Surrogate-model predictions for real and hypothetical materials (not simulated directly)

1. AcFeCo2SnGe3 (Pnma): ML-r²SCAN bulk modulus 97 GPa